## C16H15AgN4Se3S [P-1]
ML-r²SCAN+rVV10 results
ΔH_f: 0.04 eV atom⁻¹

## a-YSiWOx (Y:Si:W = 50:37:13)
an ML model of a learned potential results
volumetric mass density: 4.38 g/cc

## cubic vanadium nitride (100) on tetragonal bismuth oxyselenide (112)
ML-r²SCAN+rVV10 results
remark: this method failed a lab check
work of separation (WoS): 0.84 J/m²

## monolayer SnSe on Pb(100)
ML-r²SCAN+rVV10 with HSE06 band edges results
remark: this method failed a lab check
E_c − E_F at the interface: 0.65 eV